R-3m NaTmS2(0001) on P21/m V2O5(001) was studied in ML-r2SCAN+rVV10 with HSE06 band edges (remark: 4f levels left out), where its valence band discontinuity ΔEv (positive if higher in NaTmS2) equals 2.18 eV.
La2Cr3O12 [C2/c] was studied in ML-DD-r2SCANH with spin-orbit coupling, where its estimated band gap equals 4.95 eV.
Within ML-r2SCAN+rVV10 with HSE06 band edges, a N atom occupying a Hg lattice site in HgZn2Se3 [Cc] (remark: further charges may be stable) is found to have an ε(+/0) − Ev of 0.52 eV.
the Ge0.5Si0.5/Ge0.71875Si0.28125 interface on Si0.6875Ge0.3125(001) was studied in ML-HSE06 + SOC (remark: this method failed a lab check), where its conduction band discontinuity ΔEc (positive if higher in Si0.28125Ge0.71875) equals 0.08 eV.
Within ML-r²SCAN, the (111) facet of Nb5B6 [Cmmm] is found to have a specific surface energy of 3.07 J m-2.
Ag3Sn on Si(111), with segregated As was studied in ML-r2SCAN with HSE06 band edges (remark: this method failed a lab check), where its n-type SBH equals 0.50 eV.
Within ML-r2SCAN with HSE06 band edges, interstitial O in BiBO3 [Pna21] (in the growth that favours it most) (remark: further charges may be stable) is found to have a defect formation energy at mid-gap of 1.29 eV.
Within ML-r2SCAN+rVV10, melt-quenched amorphous Al37As24Se39 (at.%) (remark: a learned potential made the glass) is found to have a Young's modulus of 43.6 GPa.
Within ML-PBEsol, Ti4AlSiN2 [P-6m2] is found to have an estimated band gap of 0.00 eV.
Within ML-HSE06, melt-quenched amorphous Ge11As7Sb16Se66 (at.%) (remark: a learned potential made the glass) is found to have an estimated energy gap excluding band tails of 2.11 eV.
Within ML-r2SCAN+U, Ba3FeNbO7 [Cmcm] is found to have an E_form of -2.93 eV atom⁻¹.
The (010) facet of Ti3SnN [Cmcm] was studied in ML-RPBE, where its H adsorption energy (RPBE) equals -0.78 eV.
Within ML-r²SCAN, the (101) surface of Al2SiTe [I-42d] (from the bulk band edges) is found to have an ionization potential of 4.97 eV.
Zr2Ta4Nb5 [C2221] was studied in ML-r2SCAN+rVV10, where its estimated band gap equals 0.00 eV.
Within ML-r2SCAN+rVV10, melt-quenched amorphous Ga45Si9O4H42 (at.%, 1.902 g/cc) (remark: a learned potential made the glass) is found to have a Young's modulus of 64 GPa.
Mg on Be's site in Tb6BeI12 [R-3] (in the growth that favours it most) was studied in ML-r2SCAN with HSE06 band edges (remark: further charges may be stable), where its defect formation energy at mid-gap equals 0.42 eV.
Within ML-HSE06, the (80-1) facet of Tl2V8O21 [C2/m] (from the bulk band edges) is found to have an ionization potential of 8.15 eV.
melt-quenched amorphous (GeO2)0.658(Al2O3)0.215(Lu2O3)0.128 was studied in ML-r²SCAN (remark: a learned potential made the glass), where its DC dielectric constant equals 9.3.
Within ML-r2SCAN+U, CoTcF6 [R-3] is found to have a me* of 14.8 m0.
amorphous Ta91La9 oxide was studied in ML-r2SCAN+rVV10 (remark: a learned potential made the glass), where its formation energy relative to the pure elements equals -3.10 eV atom⁻¹.
A neutral missing Te atom in Be3Hg2Te5Se2 [P-43m] (Te-rich limit) was studied in ML-r²SCAN, where its energy of formation equals 1.00 eV.
melt-quenched amorphous (ZrO2)0.722(Bi2O3)0.111(TiO2)0.122(HfO2)0.044 was studied in ML-r2SCAN+rVV10 (remark: a learned potential made the glass), where its formation energy relative to the pure elements equals -3.24 eV atom⁻¹.
H9Ru2C4Se3O3 [P-1] was studied in ML-r2SCAN+rVV10, where its hole mass equals 6.4 m0.
Within ML-r2SCAN+rVV10, Po19Te19H36 [R3m] is found to have a me* of 0.32 m0.
Within ML-r2SCAN+rVV10 with HSE06 band edges, ML α-In2Se3 (octahedral In down)/Co (0001) (remark: this method failed a lab check) is found to have an n-type SBH of -0.31 eV.
A missing Mg atom in MgSO4 [R-3c] was studied in ML-DD-RSH-CAM (remark: further charges may be stable), where its ε(+/0) − Ev equals 1.66 eV.
Pm-3n V3Si(110) on P6/mmm TaB2(10-11) was studied in ML-r2SCAN+rVV10 (remark: this method failed a lab check), where its work of interfacial separation equals 4.67 J m-2.
W(110) on LaScO3(100) (orthorhombic perovskite structure) was studied in ML-r2SCAN+rVV10 with HSE06 band edges, where its n-type SBH equals 1.74 eV.
the GaP0.125As0.875/Ga0.8125In0.1875As interface on GaAs(001) was studied in ML-HSE06 + SOC (remark: this method failed a lab check), where its conduction band discontinuity ΔEc (positive if higher in In0.1875Ga0.8125As) equals -0.27 eV.
BeAs2S6 [C2] (T/K = 300) was studied in ML-r2SCAN+rVV10, where its isotope-pure lattice thermal conductivity (LTC) equals 4.8 W m⁻¹ K⁻¹.
Within ML-r2SCAN and r2SCAN+rVV10, C2H3MnN9O [P21/c] is found to have a high-frequency dielectric constant of 3.17.
Within ML-r²SCAN, Cs4Nb7Cr5O24 [P2/m] is found to have a shear modulus of 39.6 GPa.